1. CoMnY₂Si₂C (Cm, no. 8): ML-DFT-r2SCAN maximum spin moment within an atomic sphere 2.03 μ_B
2. Cu₂NiSiBi₄ (P4/mmm, no. 123): ML-DFT-r2SCAN maximum spin moment within an atomic sphere 0.47 μ_B
3. FeCrV2O8 (C2/m): ML-r²SCAN+U maximum spin moment within an atomic sphere 3.94 μ_B
4. NpNbBa₂Te₆ (P2₁/c, no. 14): ML-r²SCAN+U maximum spin moment within an atomic sphere 3.71 μ_B
5. Sr2YCu2NbO8 (P4/mmm): ML-DFT-r2SCAN maximum spin moment within an atomic sphere 0.53 μ_B
6. NpNd₃O₄S₃ (Pna2₁, no. 33): ML-DFT-r2SCAN (remark: 4f moments left out) maximum spin moment within an atomic sphere 2.07 μ_B
7. Ni₂Co₁₄Ta₇ScPo₂₄ (P2₁/m, no. 11): ML-r²SCAN+rVV10 maximum spin moment within an atomic sphere 1.55 μ_B
8. YFeV₂O₈ (I4̄m2, no. 119): ML-r²SCAN+U maximum spin moment within an atomic sphere 4.10 μ_B
9. Ni₅FeP₆O₂₄ (R3, no. 146): ML-r²SCAN+U maximum spin moment within an atomic sphere 3.78 μ_B
10. Fe₂NaAs₂ (I4/mmm, no. 139): ML-DFT-r2SCAN maximum spin moment within an atomic sphere 2.84 μ_B
11. Bi₂AgMnSr₂S₇ (C2/c, no. 15): ML-DFT-r2SCAN maximum spin moment within an atomic sphere 3.67 μ_B
12. InNi₂FeC (P4/mmm, no. 123): ML-DFT-r2SCAN maximum spin moment within an atomic sphere 2.07 μ_B
13. CrRu₃ (Fm3̄m, no. 225): ML-DFT-r2SCAN maximum spin moment within an atomic sphere 2.35 μ_B
14. Ni3SnS4 (R3m): ML-DFT-r2SCAN maximum spin moment within an atomic sphere 0.88 μ_B
15. Fe₂AsC (P6₃/mmc, no. 194): ML-DFT-r2SCAN maximum spin moment within an atomic sphere 2.08 μ_B
16. CrZr6Ga5 (Cmmm): ML-DFT-r2SCAN maximum spin moment within an atomic sphere 2.93 μ_B
17. Ag₃V₁₈AlSr₃Sb₃ (P3̄m1, no. 164): ML-DFT-r2SCAN maximum spin moment within an atomic sphere 1.33 μ_B
18. La₃Ta₄Si₅Ni₆ (R3̄m, no. 166): ML-DFT-r2SCAN maximum spin moment within an atomic sphere 0.23 μ_B
19. Cr₂YO₄ (C2/m, no. 12): ML-r²SCAN+U maximum spin moment within an atomic sphere 2.80 μ_B
20. In₂FeSc₅ (Pbam, no. 55): ML-DFT-r2SCAN maximum spin moment within an atomic sphere 2.15 μ_B
21. GaV₄Hf (F4̄3m, no. 216): ML-DFT-r2SCAN maximum spin moment within an atomic sphere 0.98 μ_B
22. V₂GeO₄ (Pnma, no. 62): ML-r²SCAN+U maximum spin moment within an atomic sphere 2.21 μ_B
23. OsV₃Ta₂ (P6₃/mmc, no. 194): ML-DFT-r2SCAN maximum spin moment within an atomic sphere 0.24 μ_B
24. CeFe2N2 (I4/mmm): ML-DFT-r2SCAN maximum spin moment within an atomic sphere 2.53 μ_B
25. AlSc₄Cr (F4̄3m, no. 216): ML-DFT-r2SCAN maximum spin moment within an atomic sphere 3.34 μ_B
26. TcZn₆CeC (P4̄2m, no. 111): ML-DFT-r2SCAN maximum spin moment within an atomic sphere 0.72 μ_B
27. GaFeLa₂ (P4/mmm, no. 123): ML-DFT-r2SCAN maximum spin moment within an atomic sphere 2.77 μ_B
28. VAlMg (P4/nmm, no. 129): ML-r²SCAN+rVV10 maximum spin moment within an atomic sphere 1.22 μ_B
29. BiMn2O2(NbO4) (Pnma): ML-r²SCAN+U maximum spin moment within an atomic sphere 4.16 μ_B
30. Re₂B₃ (P3̄m1, no. 164): ML-DFT-r2SCAN maximum spin moment within an atomic sphere 0.28 μ_B
31. Co₃Fe₅LuGe₃ (Cmmm, no. 65): ML-DFT-r2SCAN maximum spin moment within an atomic sphere 2.77 μ_B
32. CaFeMo₂O₈ (C2/m, no. 12): ML-r²SCAN+U maximum spin moment within an atomic sphere 3.49 μ_B